A fitted model's guesses (not simulated directly).

[ML-r²SCAN+rVV10] double-layer NbFeSe3 (remark: this method failed a lab check): separation energy per unit area = 0.325 J m⁻²
[ML-GGA-PBEsol] NbTa2LaN6 [P2_1, #4], neutral nitrogen vacancy, N-rich: energy of formation = 1.58 eV
[ML-r²SCAN+rVV10] C2O3 [P-31m]: compression modulus = 12.7 GPa
[ML-HSE06+SOC] GaAs0.5625P0.4375/Si0.125Ge0.875 on GaAs(110) (remark: this method failed a lab check): valence band discontinuity ΔEv (positive if higher in GaAs0.5625P0.4375) = -0.64 eV